C5H5FeRuN3O in C2/c by ML-r2SCAN+rVV10 => stiffness coefficient c44 14 GPa
Ga11AgZr in C2/m, monoclinic by ML-r²SCAN => stiffness coefficient c44 22 GPa
Al2Zr3HfC2 in P3m1, trigonal by ML-r²SCAN => stiffness coefficient c44 96 GPa
Pt2Ir3Sn2La8Sr8 in P-3m1, trigonal by ML-r²SCAN => stiffness coefficient c44 19 GPa
FeNi8Te8 in P4/mmm, tetragonal by ML-r²SCAN => stiffness coefficient c44 27 GPa
Sc2Mg in I4/mmm by ML-r²SCAN => stiffness coefficient c44 57 GPa
YCa2O5 in P-4m2 by ML-r2SCAN+U and HSE06 => stiffness coefficient c44 33 GPa
Pt2SnO6 in C2/m, monoclinic by ML-r²SCAN => stiffness coefficient c44 67 GPa